Q: What does ML-r2SCAN give for orthorhombic BaSrPtO3 (Imm2, #44)?
A: The elastic constant (C66) is 38 GPa.

Task: estimate the ML-r2SCAN result for tetragonal CaMgMnN2 (P4/nmm, #129).
Answer: magnetisation 0.00 T

Task: estimate the ML-r2SCAN result for rhombohedral Mg2NiPtO6 (R3, #146).
Answer: cohesive energy with spin-orbit coupling 4.6 eV/atom

Q: What does ML-r2SCAN+rVV10 shifted to the HSE06 gap give for monoclinic SiSeTe (P2_1/c, #14)?
A: The refractive index at long wavelengths is 2.6.